# Output of a DFT surrogate for materials that may not exist (not calculations)

Within ML-r2SCAN+rVV10, monoclinic Ge5H3AgO3 (space group P21/c, No. 14) is found to have an estimated aV (lowest direct gap) of 2.2 eV.
tetragonal FeCo3B2Mo2Au2 (space group P-4, No. 81) was studied in ML-r2SCAN, where its AU equals 0.6.